Machine-learning estimates, not calculations

Q: What does ML-estimated HSE06 give for In on Ga's site next to Mo on Ga's site in β-Ga2O3 (remark: shallow levels aren't counted)?
A: The position of the +3/+2 level above the VBM is 1.31 eV.

Q: What does ML-predicted HSE06 give for W on Hf's site next to a vacancy of Hf in HfO2 (Pca21)?
A: The charge-neutral pair binding energy is 4.12 eV.

Task: estimate the ML-estimated r2SCAN result for Re_Si + V_Si complex [0] in silicon.
Answer: rate-limiting migration barrier 1.99 eV

Task: estimate the surrogate HSE06 result for manganese at a tungsten site paired with a sulfur atom at an interstitial site in bulk 2H-WS2.
Answer: binding energy (positive if they attract) (Mn_W(0) + S_i(0) → Mn_W–S_i(0)) 0.59 eV

Q: What does ML-predicted HSE06 give for Mn at an interstitial site in the first coordination shell of a single C interstitial in bulk 2H-MoS2 (remark: shallow levels aren't counted)?
A: The thermodynamic charge transition level (+2/+1) from the valence band is 0.02 eV.

Task: estimate the ML-estimated HSE06 result for an interstitial N atom and the P_Se substitutional defect on neighbouring sites in 2H-WSe2 (P63/mmc).
Answer: pair binding energy (P_Se(-1) + N_i(+1) → P_Se–N_i(0)) 1.23 eV

Task: estimate the estimated HSE06 result for a defect pair of the vanadium interstitial and As substituting for Si in 4H-SiC.
Answer: binding energy of the complex (Fermi energy at the conduction band edge, energy cost of separating the pair) 0.85 eV

Task: estimate the ML-HSE06 result for Br on As's site next to Ca on Ga's site in ZB GaAs.
Answer: stabilization energy of the pair in Br_As(0) + Ca_Ga(-1) → Br_As–Ca_Ga(-1) 0.59 eV

Q: What does ML-estimated HSE06 give for a vacancy on the O sublattice immediately neighbouring P at a site normally held by O in rock-salt MgO (remark: shallow levels aren't counted)?
A: The +5/+3 thermodynamic level (from VBM) is 0.45 eV.

Task: estimate the ML-estimated HSE06 result for iron in place of one indium atom next to scandium substituting for indium in InGaZnO4 (P2/m) (an ordered alloy).
Answer: binding energy (positive if they attract) (Fe_In(-1) + Sc_In(0) → Fe_In–Sc_In(-1)) 0.04 eV

Task: estimate the ML-HSE06 result for C migration by the vacancy mechanism in AlAs (F-43m) (zinc-blende, on Al's site, paired with a vacancy of Al, charge -2).
Answer: diffusion barrier 2.69 eV

Task: estimate the surrogate HSE06 result for interstitial Ni atoms with charge +1 in Al2O3 (R-3c) (corundum).
Answer: rate-limiting migration barrier 2.01 eV